Learned estimates of DFT results for possibly hypothetical materials

Q: What does ML-HSEsol give for magnesium gallate (MgGa₂O₄) [P2₁/c] (remark: without LO-TO splitting)?
A: The maximum zone-center phonon frequency (no LO-TO splitting) is 824 cm-1.

Task: estimate the ML-r2SCAN+rVV10 result for Rh₃In [I4/mmm] (remark: without LO-TO splitting).
Answer: maximum zone-center phonon frequency (no LO-TO splitting) 220 cm-1

Task: estimate the ML-r2SCAN+U result for Si4SnBMo2O18 [P-1] (remark: without LO-TO splitting).
Answer: maximum zone-center phonon frequency (no LO-TO splitting) 1221 cm-1

Task: estimate the ML-r2SCAN meta-GGA result for Ta3Al9Fe6Rh2 [Pnnn] (remark: without LO-TO splitting).
Answer: maximum zone-center phonon frequency (no LO-TO splitting) 426 cm-1